# Machine-learning estimates for real and hypothetical materials (not calculations)

| crystal | symmetry | case | method | remark | result |
|---|---|---|---|---|---|
| Cd2SeTe | R3m | (11-20) surface | ML-DFT (r2SCAN) | - | ionization energy 5.68 eV |
| kieserite (MgSO4·H2O) | - | Zn substituting for Mg, under the most favorable growth conditions for the defect | ML-r²SCAN with HSE06 band edges | further charges may be stable | formation energy with the Fermi level at midgap 0.20 eV |